Machine-learning estimates, not calculations

Compound; Space group; System; Method; Remark; Result
o-HfO2; Pca21; Na–Al defect pair (Na_i–Al_Hf); surrogate HSE06; shallow levels aren't counted; (0/+) CTL above the VBM 0.68 eV
SiC; P63mc; Hf migration by the interstitial mechanism, 4H, charge +2; surrogate r2SCAN; -; migration barrier 2.31 eV